Estimated by a model fitted to DFT

crystal  functional  remark  work of separation [J/m²]
α-Li2O(111)/B1 KI(100)  ML-r²SCAN+rVV10  -  0.22
cubic SrTiO3(100)/monoclinic Gd3BiO3(100)  ML-r²SCAN+rVV10  -  1.95
Fm-3m Cu(100) on C2/c Ba2ZnO3(001)  ML-r²SCAN+rVV10  this method failed a lab check: work of separation  1.12
hexagonal V2AlC(0001)/orthorhombic Ag5SbS4(110)  ML-r²SCAN+rVV10  this method failed a lab check: work of separation  3.22
orthorhombic Ni3B(001)/cubic NbC(100)  ML-r²SCAN+rVV10  -  3.27
P63/mmc Zn(0001) on P63/mcm Zr5Si3(10-10)  ML-r²SCAN+rVV10  -  2.94
ε-Ni3N(0001)/face-centered cubic Au(111)  ML-r²SCAN+rVV10  -  3.28
tetragonal Li2CN2(100)/rhombohedral SrZrN2(10-14)  ML-r²SCAN+rVV10  -  0.67
cubic YPt3(110)/cubic CoGa(110)  ML-r²SCAN+rVV10  -  4.1
pyrite CoS2(100)/orthorhombic ZnSb(100)  ML-r²SCAN+rVV10  this method failed a lab check: work of separation  0.68
cubic SrO(100)/tetragonal Ca4As2O(001)  ML-r²SCAN+rVV10  -  0.68
monoclinic Nb2Se3(10-1)/cubic HfB12(100)  ML-r²SCAN+rVV10  -  1.03
orthorhombic Nb3B4(001)/cubic Laves phase NdPt2(110)  ML-r²SCAN+rVV10  -  3.81
hexagonal Pt2B(0001)/trigonal ZrTe2(0001)  ML-r²SCAN+rVV10  -  1.25
orthorhombic VB(010)/orthorhombic PbBr2(100)  ML-r²SCAN+rVV10  this method failed a lab check: work of separation  1.2
Pbca HfO2(010) on R-3m KLaO2(10-14)  ML-r²SCAN+rVV10  -  1.85